Ba2CaH6(0001) surface [P-3m1, trigonal], from the bulk band edges | ML-HSE06 | E_vac − E_VBM 3.94 eV
TaNbN3(10-17) surface [R-3, rhombohedral] | ML-r2SCAN | work function φ 4.06 eV
BaPaSe3 [Pm-3m], (100) surface | ML-r2SCAN+rVV10 | work function φ 3.38 eV
amorphous 52.8SiO2–20.8Al2O3–21.4MgO–5Sc2O3 (mol%) | ML-r2SCAN (remark: a learned potential made the glass) | estimated electronic gap counting tail states 4.33 eV
In0.25Al0.5Ga0.25N/AlGaN (56.25% Al), strained to GaN (0001) | ML-HSE06 + spin-orbit coupling (remark: this method failed a lab check) | conduction-band offset (Al0.5625Ga0.4375N minus In0.25Al0.5Ga0.25N) 0.84 eV
Sr2Pd3Ge5 [Ibam], (101) surface | ML-r2SCAN | work function φ 3.83 eV
silicon dioxide [P2_1/c, monoclinic], Pt dopant on a Si site (PtSi), in the growth that favours it most | ML-r2SCAN+rVV10 with HSE06 band edges (remark: further charges may be stable) | defect formation energy E^f for a mid-gap Fermi level 3.40 eV
Fm-3m SrCl2 (111)/Ccce AuSn4 (001) junction | ML-r2SCAN+rVV10 (remark: this method failed a lab check) | interface separation energy 0.30 J/m²
amorphous 86.9SiO2–12.1TiO2–1Ta2O5 (mol%) | ML-r2SCAN (remark: a learned potential made the glass) | energy of formation (E_form) -2.94 eV per atom
Zn7Ga4As [P-3m1, trigonal] | ML-r2SCAN | estimated energy band gap 0.00 eV
MoIBr2Cl(001) surface [C2/m, monoclinic] | ML-r2SCAN+rVV10 | E_vac − E_VBM 6.36 eV
amorphous 78SiO2–22Li2O (mol%) | ML-r2SCAN (remark: a learned potential made the glass) | εs 5.46